# Predictions of a model fitted to DFT for known or invented materials (not simulated directly)

## YPd6Al intermetallic (P4/mmm), (103) face
ML-DFT (r2SCAN) results
r2SCAN-calculated hydrogen adsorption energy ΔE_H: -0.8 eV

## potassium cadmium rhodium oxide (K3Cd2RhO6) (C2/m)
ML-DFT (r2SCAN) results
plasma frequency: 0.8 eV

## KMn2BiTe3Se (P1)
ML-r²SCAN+rVV10 results
remark: without LO-TO splitting
highest Γ-point phonon frequency: 222 cm⁻¹

## melt-quenched amorphous La0.64Si0.25Zr0.11O1.68
ML-r²SCAN+rVV10 results
remark: a learned potential made the glass
ΔEf: -3.6 eV atom⁻¹